Rough figures, taken from calculations and perturbed at random

{"formula": "monoclinic HfO2", "sg": "P21/c", "case": "F on O's site next to S on O's site", "xc": "approximate hybrid DFT (HSE06)", "remark": "F_O–S_O(+7) is lower with its parts further apart; F_O–S_O(+7) may not be converged; S_O(+8) may not be converged; a level of F_O–S_O may be missing", "binding energy for Fermi level at the host's own trapped hole's level (energy released on pairing) [eV]": -1.79}
{"formula": "zinc-blende GaSb", "sg": "F-43m", "case": "Be on Ga's site next to Zn on Ga's site", "xc": "approximate hybrid DFT (HSE06)", "binding energy for neutral defects (energy released on pairing) [eV]": -0.52}
{"formula": "α-quartz SiO2", "sg": "P3221, trigonal", "case": "As–vacancy complex (As_Si–V_O)", "xc": "approximate hybrid DFT (HSE06)", "remark": "the host may rearrange around As_Si–v_O(+2); As_Si–v_O(+2) may not be converged", "binding energy for As_Si^{+} + V_O^{+} -> (As_Si–V_O)^{2+} (energy released on pairing) [eV]": 1.4}
{"formula": "wurtzite AlN", "sg": "P63mc", "case": "Be on Al's site next to Ge on Al's site", "xc": "approximate hybrid DFT (HSE06)", "binding energy for Be_Al^{-} + Ge_Al^{+} -> (Be_Al–Ge_Al)^{0} (energy released on pairing) [eV]": 1.05}
{"formula": "zinc-blende ZnS", "sg": "F-43m, cubic", "case": "Ag–vacancy complex (Ag_Zn–V_Zn)", "xc": "approximate hybrid DFT (HSE06)", "remark": "Ag_Zn–v_Zn can rearrange into a lower defect", "binding energy for n-type limit, E_F = E_c (energy released on pairing) [eV]": -0.91}
{"formula": "beta-SiC", "case": "B–vacancy complex (B_Si–V_Si)", "xc": "approximate hybrid DFT (HSE06)", "remark": "B_Si–v_Si can rearrange into a lower defect; v_Si can rearrange into a lower defect", "binding energy for B_Si^{-} + V_Si^{-} -> (B_Si–V_Si)^{2-} (energy released on pairing) [eV]": -0.08}
{"formula": "HfZrO4", "sg": "Pc", "case": "Ga on Hf's site next to Ti on Hf's site, an ordered alloy", "xc": "approximate hybrid DFT (HSE06)", "remark": "the host may rearrange around Ga_Hf–Ti_Hf(+2); the host may rearrange around Ga_Hf(+1)", "binding energy for Ga_Hf^{+} + Ti_Hf^{+} -> (Ga_Hf–Ti_Hf)^{2+} (energy released on pairing) [eV]": 0.42}
{"formula": "GaP", "case": "Te–vacancy complex (Te_P–V_Ga)", "xc": "approximate hybrid DFT (HSE06)", "remark": "v_Ga can rearrange into a lower defect", "binding energy for Te_P^{+} + V_Ga^{2-} -> (Te_P–V_Ga)^{-} (energy released on pairing) [eV]": 1.44}
{"formula": "GaN", "case": "Mn–S complex (Mn_Ga–S_N)", "xc": "approximate hybrid DFT (HSE06)", "binding energy for p-type limit, E_F = E_v (energy released on pairing) [eV]": -0.9}
{"formula": "β-Ga2O3", "sg": "C2/m, monoclinic", "case": "S–vacancy complex (S_O–V_Ga)", "xc": "approximate hybrid DFT (HSE06)", "remark": "S_O–v_Ga(+3) can rearrange into a lower defect; S_O–v_Ga can rearrange into a lower defect; v_Ga(+1) can rearrange into a lower defect; the host may rearrange around v_Ga(+1); v_Ga can rearrange into a lower defect", "binding energy for S_O^{2+} + V_Ga^{+} -> (S_O–V_Ga)^{3+} (energy released on pairing) [eV]": 6.97}
{"formula": "rutile (TiO2)", "case": "Al–Nb complex (Al_Ti–Nb_Ti)", "xc": "approximate hybrid DFT (HSE06)", "remark": "sensitive to the host's soft mode", "binding energy for Al_Ti^{+} + Nb_Ti^{+} -> (Al_Ti–Nb_Ti)^{2+} (energy released on pairing) [eV]": 0.03}
{"formula": "h-BN", "case": "Al–C complex (Al_B–C_N)", "xc": "approximate hybrid DFT (HSE06)", "binding energy for Al_B^{0} + C_N^{-} -> (Al_B–C_N)^{-} (energy released on pairing) [eV]": -0.49}
{"formula": "HfSiO4", "sg": "I41/amd, tetragonal", "case": "Ti–vacancy complex (Ti_Hf–V_Si)", "xc": "approximate hybrid DFT (HSE06)", "remark": "the host may rearrange around Ti_Hf–v_Si(+1); a lower state of Ti_Hf–v_Si(+1) may be missing; Ti_Hf–v_Si can rearrange into a lower defect; v_Si(0) can rearrange into a lower defect; v_Si can rearrange into a lower defect", "binding energy for Ti_Hf^{+} + V_Si^{0} -> (Ti_Hf–V_Si)^{+} (energy released on pairing) [eV]": 3.11}
{"formula": "alpha-Al2O3", "case": "H–H complex (H_i–H_i)", "xc": "approximate hybrid DFT (HSE06)", "binding energy for H_i^{-} + H_i^{+} -> (H_i–H_i)^{0} (energy released on pairing) [eV]": 3.29}
{"formula": "bixbyite In2O3", "sg": "Ia-3, cubic", "case": "F–N complex (F_O–N_O)", "xc": "approximate hybrid DFT (HSE06)", "binding energy for F_O^{+} + N_O^{3+} -> (F_O–N_O)^{4+} (energy released on pairing) [eV]": -0.7}
{"formula": "Ge", "case": "B–P complex (B_Ge–P_Ge)", "xc": "approximate hybrid DFT (HSE06)", "binding energy for neutral defects (energy released on pairing) [eV]": 0.97}